Calculated results with some random noise added

formula & space group & case & theory & result \\
\hline
rutile SnO2 & P42/mnm & nearest-neighbour configuration of substitutional N on the O site and the In-on-Sn substitution & approximate HSE06 & charge-conserving binding energy for In_Sn(-1) + N_O(0) → In_Sn–N_O(-1) 0.05 eV \\
wurtzite GaN & P63mc & Cd on Ga's site next to interstitial Li & approximate HSE06 & complex binding energy with E_F at mid-gap 0.9 eV \\